Surrogate-model predictions

Task: estimate the estimated HSE06 result for Re on the Al sublattice with Sb occupying one Al site as its nearest neighbour in wurtzite AlN (remark: shallow levels aren't counted).
Answer: 0/-1 charge-state transition energy above the VBM 4.54 eV

Q: What does ML-HSE06 give for the F_i-N_i pair in quartz (SiO2) [P3221] (remark: shallow levels aren't counted)?
A: The transition level for 0/-1 relative to the VBM is 4.68 eV.

Q: What does surrogate HSE06 give for a single Mn atom replacing Al immediately neighbouring P substituting for O in α-Al2O3 (remark: shallow levels aren't counted)?
A: The +6/+5 level, VBM-referenced is 0.15 eV.

Task: estimate the ML-predicted HSE06 result for the first-neighbour pair formed by substitutional B on the Si site and the In_Si substitutional defect in 3C-SiC (remark: shallow levels aren't counted).
Answer: -1/-2 ionization level above the VBM 1.16 eV

Q: What does surrogate HSE06 give for Ga at a site normally held by Zn as a nearest neighbour of an extra C atom between lattice sites in zinc-blende ZnSe (remark: shallow levels aren't counted)?
A: The transition level above valence band (+1/0) is 1.32 eV.

Task: estimate the ML-HSE06 result for the 1NN complex of Ta substituting for Ga with the Be-on-Ga substitution in crystalline InGaZnO4, with Ga and Zn ordered in rows (remark: shallow levels aren't counted).
Answer: thermodynamic charge transition level (+2/+1) from the valence band 0.05 eV

Task: estimate the ML-estimated HSE06 result for a single Sn atom replacing Sr and one Sc atom in place of a host Ti atom side by side in tetragonal SrTiO3 (remark: shallow levels aren't counted).
Answer: ε(+1/-1) − E_V 2.66 eV

Q: What does surrogate HSE06 give for the S_N-V_Ga complex in wurtzite GaN (remark: shallow levels aren't counted)?
A: The transition level for +1/0 relative to the VBM is 1.01 eV.